Surrogate-model predictions

1. P6222 TaGe2(0001) on Pnma SnS(100): estimated r²SCAN+rVV10 (remark: this method failed a lab check: work of separation) work of separation 1.07 J/m²
2. Fm-3m Ir(100) on Cmcm LaRh(111): estimated r²SCAN+rVV10 work of separation 4.16 J/m²
3. Pm-3m ZrIr3(100) on P63/mmc Ho(10-10): estimated r²SCAN+rVV10 work of separation 4.94 J/m²
4. SnSe(100) [Pnma] covered by TiSe(10-10): estimated r²SCAN+rVV10 (remark: this method failed a lab check: work of separation) work of separation 0.29 J/m²
5. P42/mnm IrO2(100) on Pm-3m RbCaF3(110): estimated r²SCAN+rVV10 (remark: this method failed a lab check: work of separation) work of separation 1.52 J/m²
6. SrPd2(100) covered by Ti3InN(100): estimated r²SCAN+rVV10 work of separation 2.62 J/m²
7. Ca4As2O(101) covered by Cu2MgSiSe4(010): estimated r²SCAN+rVV10 work of separation 0.92 J/m²
8. GdNbO4(110) covered by AlN(10-10): estimated r²SCAN+rVV10 work of separation 1.93 J/m²
9. CaWO4(001) covered by ZrSi2(001): estimated r²SCAN+rVV10 (remark: this method failed a lab check: work of separation) work of separation 0.84 J/m²
10. TiSb2(101) covered by Pd7Se2(10-1): estimated r²SCAN+rVV10 work of separation 2.6 J/m²
11. InBr(010) covered by CaPtO3(011): estimated r²SCAN+rVV10 work of separation 1.34 J/m²
12. CaI2(0001) covered by NbGa3(001): estimated r²SCAN+rVV10 (remark: this method failed a lab check: work of separation) work of separation 0.21 J/m²
13. film of Cd(0001) on Y2SiO5(001): estimated r²SCAN+rVV10 (remark: this method failed a lab check: a work of adhesion's change between two substrates) work of separation 0.63 J/m²
14. Ibam Ba2ZnSb2(010) on I-42d SiO2(001): estimated r²SCAN+rVV10 work of separation 2.08 J/m²
15. BaNb4O6(001) covered by VB(111): estimated r²SCAN+rVV10 work of separation 1.99 J/m²
16. TiRu(100) covered by MgB2(10-11): estimated r²SCAN+rVV10 work of separation 4.11 J/m²